Calculated results with some random noise added

* hafnon, HfSiO4, La interstitial carrying total charge +3: approximate r2SCAN energy barrier for diffusion (excluding formation) (along [0 0 1]) 2.5 eV